(01$\bar{1}$2) trigonal divanadium nitride surface [P$\bar{3}$m1]
functional: ML-r2SCAN+D4
surface energy per unit area: 2.68 J/m2

(100) cubic MgTi$_3$N surface [Pm$\bar{3}$m]
functional: ML-r²SCAN
surface energy per unit area: 1.79 J/m2

(10$\bar{2}$) monoclinic Bi$_2$NiInO$_6$ surface [Pc]
functional: ML-r2SCAN+U
surface energy per unit area: 0.85 J/m2

(100) monoclinic Lu$_3$PTe$_2$S surface [Cm]
functional: ML-r2SCAN+rVV10
surface energy per unit area: 0.64 J/m2

YLu3Si12As15N5 [I212121], (121) surface
functional: ML-r²SCAN
surface energy per unit area: 0.82 J/m2

monoclinic (Sb$_3$As$_4$H$_{16}$)(SbCl$_4$) [Cm], (40$\bar{3}$)-oriented surface
functional: ML-r2SCAN+rVV10
surface energy per unit area: 0.15 J/m2

(201) monoclinic Ba$_6$Mg$_6$Al$_{14}$Ga$_3$Pd$_7$ surface [Pm]
functional: ML-r²SCAN
surface energy per unit area: 0.86 J/m2

(100) tetragonal Ba$_3$Fe$_2$TiO$_8$ surface [P4/mmm]
functional: ML-r2SCAN+U
surface energy per unit area: 1.02 J/m2

(01$\bar{1}$3) trigonal Zr$_2$Au$_4$ZnAl surface [P$\bar{3}$m1]
functional: ML-r²SCAN
surface energy per unit area: 1.57 J/m2

(110) cubic Sr$_2$RhAl surface [Fm$\bar{3}$m]
functional: ML-r²SCAN
surface energy per unit area: 0.51 J/m2

(10$\bar{1}$2) hexagonal Ge$_5$Si$_3$N surface [P6$_3$/mcm]
functional: ML-r²SCAN
surface energy per unit area: 0.92 J/m2

(110) tetragonal Pt$_6$CuAl surface [P4/mmm]
functional: ML-r²SCAN
surface energy per unit area: 1.94 J/m2